# Approximate values from a learned model (not calculations)

crystal & symmetry & functional & result \\
\hline
InTa2N2 & P3m1 & ML-r2SCAN & plasma frequency 4.64 eV \\
Hf4InC2Bi & P-6m2 & ML-r2SCAN & plasma frequency 4.56 eV \\
Pd5CuZn4 & P4/mmm & ML-r2SCAN & plasma frequency 6.28 eV \\
Cu2Au3Zn7 & P2/m & ML-r2SCAN & plasma frequency 6.77 eV \\
Pd6SbTe2 & I4mm & ML-r2SCAN & plasma frequency 3.98 eV \\
Zr2TiZn10Ge3Pt5 & P-3m1 & ML-r2SCAN & plasma frequency 3.35 eV \\
Ga2PdAl3 & P63/mmc & ML-r2SCAN & Drude plasma frequency calculated with r2SCAN 6.54 eV \\
TmMnNbAuS6 & P4/nmm & ML-r2SCAN+rVV10 & plasma frequency 1.69 eV \\
Mg4TaAl2Cu10Pd & Pm & ML-r2SCAN & plasma frequency 4.12 eV \\
Ca3CuAl3Ge2 & P-62m & ML-r2SCAN & plasma frequency 2.68 eV \\
Ga4Co3Cu2Ni3Pt2 & C2/m & ML-r2SCAN & plasma frequency 4.42 eV \\
CaErMg10Ir4 & P4mm & ML-r2SCAN & plasma frequency 3.74 eV \\